compound; functional; minimum interfacial distance [Å]
zinc-blende ZnTe (100)/trigonal Mg3Nb6O11 (11-20) interface; ML-r2SCAN+rVV10; 1.94
cubic RbCl (110)/antifluorite Mg2Si (110) interface; ML-r2SCAN+rVV10; 2.55
L12 ScRh3 (100)/hexagonal CdS (11-20) interface, lattice match 4; ML-r2SCAN+rVV10; 2.33
fluorite-type NiSi2 (110)/tetragonal Si3Ge (112) [diamond structure (110)] interface; ML-r2SCAN+rVV10; 2.32